# Machine-learning estimates for possibly hypothetical materials

We ran ML-r2SCAN on Li6Be8S11 in P-1 and found that its bulk modulus B is 57 GPa.
We ran ML-r2SCAN on Ti12MnSb2O9 in P4_2/mnm, #136 and found that its bulk modulus B is 156 GPa.
We ran ML-r2SCAN on BaSr4Ca4 in I4/mmm, #139 and found that its bulk modulus B is 13 GPa.
We ran ML-r2SCAN on Ba7ZnIn4Ga3Cu6 in C2/m, #12 and found that its bulk modulus B is 32 GPa.
We ran ML-r2SCAN on Ta2Cu4Ag2TeO13 in Cc, #9 and found that its bulk modulus B is 141 GPa.
When SrSi6N8 in Imm2, #44 is calculated with ML-r2SCAN, the bulk modulus B is 164 GPa.
We ran ML-r2SCAN on Ho2CoGa8 in P4/mmm and found that its bulk modulus B is 88 GPa.
When Mo7SeBr16I8 in Cm, #8 is calculated with ML-r2SCAN+U+rVV10, the bulk modulus B is 14 GPa.
When CaCo2Ga3 in P6/mmm, #191 is calculated with ML-r2SCAN, the bulk modulus B is 92 GPa.
When Nd3MnGaTe7 in P6_3, #173 is calculated with ML-r2SCAN, the bulk modulus B is 42 GPa.
When Sr2CaZnGa9Au2 in R3, #146 is calculated with ML-r2SCAN, the bulk modulus B is 63 GPa.
We ran ML-PBEsol on ZrTaAlC in P6_3mc, #186 and found that its bulk modulus B is 167 GPa.
When ordered CaHg0.5Zn0.5S2 in I-4, #82 is calculated with ML-r2SCAN+rVV10, the bulk modulus B is 52 GPa.
We ran ML-PBEsol on Ti2Fe2Ir2MgSi in R-3m, #166 and found that its bulk modulus B is 232 GPa.
When Ti5Zn10Cu6As4 in P1 is calculated with ML-r2SCAN, the bulk modulus B is 118 GPa.
We ran ML-r2SCAN on MgRu2SiAs in I4mm, #107 and found that its bulk modulus B is 148 GPa.
We ran ML-r2SCAN on Y2NbSn4 in Amm2, #38 and found that its bulk modulus B is 78 GPa.
When Sr4Ca2ScAl4V2 in F-43m, #216 is calculated with ML-PBEsol, the bulk modulus B is 38 GPa.
When Hf2RhPt in Cmcm, #63 is calculated with ML-r2SCAN+rVV10, the bulk modulus B is 190 GPa.
We ran ML-r2SCAN+U+rVV10 on Mn3Y5O9I3 in P-1, #2 and found that its bulk modulus B is 55 GPa.
We ran ML-r2SCAN on Ta3In2SbRh18 in Pmmn, #59 and found that its bulk modulus B is 248 GPa.
We ran ML-r2SCAN on Al2CoGe4Ru in P-6m2, #187 and found that its bulk modulus B is 127 GPa.
When HfNbSi in P4/mbm, #127 is calculated with ML-r2SCAN, the bulk modulus B is 171 GPa.
We ran ML-r2SCAN on K3PdCl5 in P2_1/c, #14 and found that its bulk modulus B is 16 GPa.